Machine-learning estimates, not calculations

## rutile TiO$_2$, Li$_\text{Ti}$-Zn$_\text{Ti}$ associate
ML-estimated HSE06 hybrid DFT results
remark: shallow levels aren't counted
transition level above valence band (-2/-3): 0.81 eV

## 2H-WSe$_2$ in No. 194, Nb$_\text{W}$-Ti$_\text{W}$ associate
estimated HSE06 hybrid DFT results
remark: shallow levels aren't counted
transition level below conduction band (0/-1): 1.32 eV

## beta-Si$_3$N$_4$ in No. 176, Re$_\text{Si}$-Li$_\text{i}$ associate
ML-HSE06 hybrid DFT results
binding energy (positive if they attract) (Re_Si(-1) + Li_i(-1) → Re_Si–Li_i(-2)): 1.75 eV

## diamond-cubic Ge in Fd-3m, Bi on Ge's site next to interstitial Li
ML-predicted HSE06 hybrid DFT results
binding energy (positive if they attract) (between neutral defects): 0.06 eV

## trigonal La$_2$O$_3$ in No. 164, C hopping between interstitial positions, hexagonal, q = +2
surrogate r2SCAN meta-GGA results
migration barrier: 1.44 eV

## monoclinic Ga$_2$O$_3$, S$_\text{O}$-N$_\text{i}$ associate
ML-predicted HSE06 hybrid DFT results
remark: shallow levels aren't counted
transition level above valence band (+5/+3): 0.87 eV

## monoclinic InGaZnO$_4$ in No. 10, Sr$_\text{Ga}$-H$_\text{i}$ associate, an ordered alloy
estimated HSE06 hybrid DFT results
binding energy (positive if they attract) (Sr_Ga(-1) + H_i(+1) → Sr_Ga–H_i(0)): 0.72 eV

## sapphire (Al$_2$O$_3$), F$_\text{O}$-Fe$_\text{Al}$ associate
ML-estimated HSE06 hybrid DFT results
binding energy (positive if they attract) (Fermi level at the conduction band's bottom): 1.35 eV

## cubic Y$_2$O$_3$, In$_\text{Y}$-Cl$_\text{i}$ associate
ML-estimated HSE06 hybrid DFT results
remark: shallow levels aren't counted
transition level above valence band (-2/-3): 5.49 eV

## rutile SnO$_2$, As$_\text{O}$-S$_\text{O}$ associate
ML-HSE06 hybrid DFT results
binding energy (positive if they attract) (As_O(+1) + S_O(0) → As_O–S_O(+1)): 1.16 eV

## cubic CoSi$_2$ in No. 225, diffusion of the Te$_\text{Si}$-V$_\text{Si}$ complex, fluorite-type
ML-estimated r2SCAN meta-GGA results
migration barrier: 2.27 eV

## wurtzite AlN in P63mc, As on N's site next to Re on Al's site
ML-estimated HSE06 hybrid DFT results
remark: shallow levels aren't counted
transition level above valence band (+1/0): 3.33 eV

## polar orthorhombic HfO$_2$ in No. 29, Mg$_\text{Hf}$-S$_\text{O}$ associate
ML-HSE06 hybrid DFT results
binding energy (positive if they attract) (between neutral defects): 3.5 eV

## GaN, Mn$_\text{Ga}$-Zn$_\text{Ga}$ associate
ML-estimated HSE06 hybrid DFT results
binding energy (positive if they attract) (Mn_Ga(+2) + Zn_Ga(-1) → Mn_Ga–Zn_Ga(+1)): 1.09 eV

## InP in F-43m, W migration by the interstitial mechanism, zinc-blende, charge +3
surrogate r2SCAN meta-GGA results
migration barrier: 1.57 eV

## wurtzite BeO in No. 186, Ga$_\text{O}$-Cr$_\text{i}$ associate
estimated HSE06 hybrid DFT results
binding energy (positive if they attract) (between neutral defects): 4.92 eV

## zinc-blende CdTe in F-43m, I on Te's site next to Sc on Cd's site
ML-estimated HSE06 hybrid DFT results
binding energy (positive if they attract) (Fermi level at the conduction band's bottom): -0.07 eV

## ZnTe, Be$_\text{Zn}$-Fe$_\text{i}$ associate
ML-HSE06 hybrid DFT results
binding energy (positive if they attract) (between neutral defects): 0.14 eV

## trigonal GeO$_2$ in No. 152, Nb hopping between interstitial positions, α-quartz, q = +3
surrogate r2SCAN meta-GGA results
migration barrier: 1.69 eV

## MgO, V$_\text{Mg}$-Co$_\text{i}$ associate
ML-predicted HSE06 hybrid DFT results
remark: shallow levels aren't counted
transition level above valence band (+2/+1): 0.54 eV

## Si, interstitial H paired with interstitial vanadium
estimated HSE06 hybrid DFT results
binding energy (positive if they attract) (H_i(0) + vanadium_i(+1) → H_i–vanadium_i(+1)): 1.86 eV

## tetragonal ZrSiO$_4$ in No. 141, Sb$_\text{Zr}$-H$_\text{i}$ associate
ML-predicted HSE06 hybrid DFT results
remark: shallow levels aren't counted
transition level above valence band (0/-2): 5.24 eV

## cubic CaF$_2$ in No. 225, As$_\text{F}$-Ga$_\text{Ca}$ associate
ML-HSE06 hybrid DFT results
binding energy (positive if they attract) (between neutral defects): 4.87 eV

## rhombohedral YOF in No. 166, Sb hopping between interstitial positions, rhombohedral, q = +5
surrogate r2SCAN meta-GGA results
migration barrier: 3.04 eV